Throughout this document, values are a machine-learned model's estimates of what the named functional would produce, not calculations or measurements. Some random noise has been added.

Next is the vacancy–Mo complex (V_Hf–Mo_Si) in hafnium silicate (I4₁/amd), where ML-hybrid DFT (HSE06) puts the E_bind (neutral defects, positive means attraction) at 4.7 eV.
Our ML-hybrid DFT (HSE06) estimate of the E_bind for neutral defects (> 0 is attractive) for a Te_Ge-N_Ge pair in Ge is about 1.94 eV.
Evaluating the pair binding energy for neutral pair from neutral constituents (energy cost of separating the pair) for Co on Ge's site next to Fe on Ge's site in diamond-cubic Ge (Fd-3m) with ML-hybrid DFT (HSE06) gives 0.6 eV.
If ML-DFT (r2SCAN) is used for Sb occupying one Si site at the interface that SiGe(001) forms with Rh (remark: an idealized interface), the resulting energy of segregation (dopant at the optimal interface site minus dopant in the semiconductor) is about -1.1 eV.
The value we adopt for the ML-DFT (r2SCAN) segregation energy (energy change on moving the dopant from inside the semiconductor to its most stable interface site) of substitutional Si on the Ge site at the interface of Mo₈P₅ on Ge(001) (remark: an idealized interface) is -0.3 eV.
The ML-r2SCAN+rVV10 value of the relaxed separation work for a layer of Ag(111) on a substrate of HfO₂(101) (tetragonal zirconia structure) with 8.9 atoms/nm² of Zr sandwiched between them (remark: this method failed a lab check: a work of adhesion's change between two substrates) is 2.81 J/m2.
According to ML-hybrid DFT (HSE06), the binding energy (positive if they attract) (between neutral defects) for oxygen-site bismuth neighboring vanadium in an interstitial position in B1 magnesium monoxide equals 6.18 eV.
Result for Hf on Ge(110) with substitutional In at the interface (remark: an idealized interface), ML-DFT (r2SCAN) level, best-site segregation energy (interface minus semiconductor interior): -1.3 eV.
The association energy for neutral defects (positive = bound) obtained with ML-hybrid DFT (HSE06) for the Pt_Ti-Nb_i complex in anatase (TiO2) is 3.5 eV.
In ML-hybrid DFT (HSE06), the binding energy of the complex for neutral defects (energy released on pairing) associated with substitutional N next to substitutional vanadium in diamond cubic silicon (Fd-3m) is 1.8 eV.
Within the ML-DFT (r2SCAN) approximation, the dopant segregation energy (positive if the dopant prefers the semiconductor interior to every interface site) for interstitial Pd at the interface of Si(001) with an overlayer of Hf₃Ge₂ (remark: an idealized interface) takes the value about -1.5 eV.
Note that the ML-DFT (r2SCAN) segregation energy (energy change on moving the dopant from inside the semiconductor to its most stable interface site) for an interface between Hf (hcp) and Si(110) containing the Fe interstitial (remark: an idealized interface) is about -2.65 eV.
Next is the RuAl(110)/LaAlO₃(101̄4) (rhombohedral perovskite structure) junction incorporating 11.1 atoms of C per square nanometre (remark: not checked against measurements), where ML-DFT (r2SCAN) puts the work of separation at 0.7 J/m2.
As for the antimony-ruthenium pair (Sb(Ca)–Ru(i)) in CaF2 (Fm-3m, no. 225), the E_bind (neutral pair from neutral constituents, energy released on pairing) with ML-hybrid DFT (HSE06) comes out at 1.95 eV.
In the case of fluorine on the nitrogen site paired with the iron interstitial (F_N–Feᵢ) in BN (boron nitride) (#216), the pairing energy (neutral defects, > 0 is attractive) from ML-hybrid DFT (HSE06) is about 2.4 eV.
